Surrogate-model predictions

With ML-estimated HSE06 hybrid DFT, we obtain for Re on Zn's site next to Si on Zn's site in wurtzite ZnO (space group P63mc) a binding energy (positive if they attract) (Re_Zn(+1) + Si_Zn(+2) → Re_Zn–Si_Zn(+3)) of -0.98 eV.

With ML-estimated HSE06 hybrid DFT, we obtain for a nearest-neighbor B_Si–C_Si pair in beta-trisilicon tetranitride a binding energy (positive if they attract) (B_Si(-1) + C_Si(-1) → B_Si–C_Si(-2)) of -0.15 eV.

With ML-predicted HSE06 hybrid DFT, we obtain for a nearest-neighbor O_S–O_i pair in 2H-tungsten(IV) sulfide (space group P63/mmc) a binding energy (positive if they attract) (Fermi level at mid-gap) of 0.57 eV.

Calculations on a nearest-neighbor Cu_i–Fe_i pair in ordered Hf0.5Zr0.5O2 (space group Pc) (chemically ordered alloy) with surrogate HSE06 hybrid DFT yield a binding energy (positive if they attract) (Cu_i(-1) + Fe_i(-2) → Cu_i–Fe_i(-3)) of 0.5 eV.

Calculations on a nearest-neighbor Ga_Al–Ni_i pair in α-aluminum(III) oxide with ML-HSE06 hybrid DFT yield a binding energy (positive if they attract) (Fermi level at the conduction band's bottom) of 0.75 eV.

With estimated HSE06 hybrid DFT, we obtain for a nearest-neighbor I_O–Si_O pair in monoclinic gallium sesquioxide a binding energy (positive if they attract) (I_O(+1) + Si_O(0) → I_O–Si_O(+1)) of 0.54 eV.

With surrogate HSE06 hybrid DFT, we obtain for P on N's site next to S on N's site in Si2N2O (space group Cmc21) a binding energy (positive if they attract) (between neutral defects) of 0.25 eV.

With surrogate HSE06 hybrid DFT, we obtain for a complex of interstitial O and a vanadium interstitial defect in A-type lanthanum sesquioxide a binding energy (positive if they attract) (O_i(0) + vanadium_i(+4) → O_i–vanadium_i(+4)) of 0.26 eV.

With ML-estimated HSE06 hybrid DFT, we obtain for a nearest-neighbor Al_Mo–Cu_i pair in 2H-moly disulfide (space group P63/mmc) a binding energy (positive if they attract) (Al_Mo(-3) + Cu_i(+1) → Al_Mo–Cu_i(-2)) of 1.68 eV.

With ML-estimated HSE06 hybrid DFT, we obtain for a nearest-neighbor Be_Ga–Hf_Ga pair in wurtzite gallium mononitride a binding energy (positive if they attract) (Be_Ga(-1) + Hf_Ga(+1) → Be_Ga–Hf_Ga(0)) of 0.59 eV.

Calculations on a nearest-neighbor Cu_Hf–V_Si pair in zircon-type hafnium(IV) silicate with ML-predicted HSE06 hybrid DFT yield a binding energy (positive if they attract) (Cu_Hf(-2) + v_Si(-4) → Cu_Hf–v_Si(-6)) of -1.4 eV.

Calculations on Ga on Ge's site next to Ga on Ge's site in rutile GeO2 (space group P42/mnm) with ML-estimated HSE06 hybrid DFT yield a binding energy (positive if they attract) (Fermi level at the conduction band's bottom) of -0.44 eV.

Calculations on Hf on Ga's site next to O on As's site in zinc-blende GaAs (space group F-43m) with estimated HSE06 hybrid DFT yield a binding energy (positive if they attract) (Hf_Ga(+1) + O_As(+1) → Hf_Ga–O_As(+2)) of 0.1 eV.

With surrogate HSE06 hybrid DFT, we obtain for a nearest-neighbor F_As–Te_As pair in CuAu-I ordered In0.5Ga0.5As (chemically ordered alloy) a binding energy (positive if they attract) (Fermi level at the conduction band's bottom) of 0.52 eV.

Calculations on a nearest-neighbor P_O–V_Mg pair in magnesium monoxide (space group Fm-3m) with ML-estimated HSE06 hybrid DFT yield a binding energy (positive if they attract) (Fermi level at the conduction band's bottom) of -0.24 eV.

Calculations on a nearest-neighbor P_Hf–O_i pair in hafnium(IV) oxide (space group Pca21) with ML-HSE06 hybrid DFT yield a binding energy (positive if they attract) (P_Hf(-3) + O_i(-2) → P_Hf–O_i(-5)) of 0.06 eV.

With surrogate HSE06 hybrid DFT, we obtain for a nearest-neighbor Be_i–Na_i pair in diamond cubic elemental silicon (space group Fd-3m) a binding energy (positive if they attract) (Be_i(0) + Na_i(+1) → Be_i–Na_i(+1)) of 0.41 eV.

With estimated HSE06 hybrid DFT, we obtain for a nearest-neighbor Cd_Zr–O_i pair in monoclinic zirconium(IV) oxide (space group P21/c) a binding energy (positive if they attract) (Cd_Zr(-2) + O_i(0) → Cd_Zr–O_i(-2)) of 0.32 eV.

With ML-predicted HSE06 hybrid DFT, we obtain for P on Ge's site next to Te on Ge's site in diamond-cubic Ge (space group Fd-3m) a binding energy (positive if they attract) (between neutral defects) of 0.33 eV.

Calculations on Re on Si's site next to interstitial Cr in alpha-quartz SiO2 (space group P3221) with ML-estimated HSE06 hybrid DFT yield a binding energy (positive if they attract) (Fermi level at mid-gap) of 0.83 eV.

With ML-predicted HSE06 hybrid DFT, we obtain for In on Ti's site next to Mg on Ti's site in anatase TiO2 (space group I41/amd) a binding energy (positive if they attract) (In_Ti(-1) + Mg_Ti(0) → In_Ti–Mg_Ti(-1)) of 0.26 eV.

Calculations on Na on B's site next to Zn on B's site in h-BN (space group P63/mmc) with ML-HSE06 hybrid DFT yield a binding energy (positive if they attract) (between neutral defects) of 1.41 eV.

Calculations on a nearest-neighbor Sc_Al–Cl_i pair in wurtzite aluminium nitride (space group P63mc) with ML-predicted HSE06 hybrid DFT yield a binding energy (positive if they attract) (Fermi level at mid-gap) of 0.43 eV.

Calculations on a complex of substitutional vanadium on the Si site and an O interstitial defect in zinc-blende Si0.5Ge0.5 (chemically ordered alloy) with estimated HSE06 hybrid DFT yield a binding energy (positive if they attract) (vanadium_Si(0) + O_i(0) → vanadium_Si–O_i(0)) of 0.45 eV.

With ML-predicted HSE06 hybrid DFT, we obtain for a nearest-neighbor Be_Sn–K_Sn pair in rutile tin(IV) oxide a binding energy (positive if they attract) (Be_Sn(0) + K_Sn(-1) → Be_Sn–K_Sn(-1)) of 2.49 eV.

Calculations on In on Si's site next to interstitial Cl in ZrSiO4 (space group I41/amd) with estimated HSE06 hybrid DFT yield a binding energy (positive if they attract) (In_Si(-1) + Cl_i(-1) → In_Si–Cl_i(-2)) of 0.16 eV.

With ML-HSE06 hybrid DFT, we obtain for a nearest-neighbor F_O–Zn_Ti pair in antiferrodistortive strontium titanium trioxide a binding energy (positive if they attract) (F_O(+1) + Zn_Ti(0) → F_O–Zn_Ti(+1)) of 0.24 eV.

Calculations on a nearest-neighbor Ba_C–Br_C pair in carbon (space group Fd-3m) with surrogate HSE06 hybrid DFT yield a binding energy (positive if they attract) (Ba_C(0) + Br_C(+2) → Ba_C–Br_C(+2)) of 4.83 eV.

With ML-estimated HSE06 hybrid DFT, we obtain for a nearest-neighbor Sb_C–F_i pair in 4H-carborundum a binding energy (positive if they attract) (between neutral defects) of 4.02 eV.

Calculations on a nearest-neighbor Si_As–K_i pair in zinc-blende boron monoarsenide with estimated HSE06 hybrid DFT yield a binding energy (positive if they attract) (Fermi level at mid-gap) of 0.62 eV.

With ML-predicted HSE06 hybrid DFT, we obtain for La on Sc's site next to O on Sc's site in cubic Sc2O3 (space group Ia-3) a binding energy (positive if they attract) (La_Sc(0) + O_Sc(-4) → La_Sc–O_Sc(-4)) of 0.98 eV.

Calculations on Al on Ca's site next to a vacancy of F in CaF2 (space group Fm-3m) with surrogate HSE06 hybrid DFT yield a binding energy (positive if they attract) (Al_Ca(0) + v_F(-1) → Al_Ca–v_F(-1)) of 0.81 eV.